{"formula": "Pd2Ir2O5", "sg": "P4/mmm", "xc": "ML-r²SCAN", "maximum local magnetic moment [μB]": 0.30}